Estimates, from a fitted model

For each compound: ML-estimated Debye temperature [kelvin]; ML-estimated thermal conductivity [W/(m K)]; ML-estimated melting point [K]; ML-estimated average volume per atom [Å³]; ML-estimated incompressibility [GPa]
GaIrLa = 200, 8.3, 1594, 20.9, 100
Fe4P12Sc = 700, 9.5, 1533, 13.57, 150
ZrGe2Pd3 = 250, 7.0, 1501, 15.91, 150
trigonal Na7.2Li1.8Ga3P8O29 (#165) = 480, 1.62, 1128, 12.09, 54
BaGe2Sb2 = 230, 1.95, 1101, 29.9, 46
CoY = 290, 13.9, 1379, 20.0, 78
hexagonal EuCe0.6Hg0.4Pb (#186) = 160, 0.97, 1345, 31.6, 41
BaTiAg2Se4 = 170, 0.500, 1162, 26.3, 36
Au3PSr = 170, 20.6, 1229, 20.8, 80
In8NiY2 = 230, 41.2, 1196, 22.9, 67
Ag13O6Re = 180, 0.89, 1129, 15.33, 100
As2Rh2Sm = 300, 15.0, 1817, 17.52, 130
AlHfNbNiTi = 330, 9.3, 1571, 16.60, 140
AuNbNi2 = 260, 25.3, 1530, 13.75, 200
Cr0.7Ru0.3 = 480, 10.3, 1818, 12.67, 230
NdPt2Sb (Fm-3m) = 200, 13.1, 1804, 20.7, 130
hexagonal Al6Sb6Ta (#191) = 280, 5.0, 1221, 25.7, 63